These calculated values have been blurred a little, so none is exact

{"formula": "beta-Ga2O3", "sg": "C2/m", "case": "Cl on O's site next to N on O's site", "xc": "approximate HSE06", "(2+/+) double donor level above the valence band [eV]": 1.22}